Estimates from a network trained on simulations for possibly hypothetical materials (not calculations).

compound, symmetry, method, density-of-states mass md* for holes [m_0]
LiMn2Cr3O8, R3m, ML-r2SCAN+U, 3.8
In2GaTbS6, No. 15, ML-DFT-r2SCAN, 1.7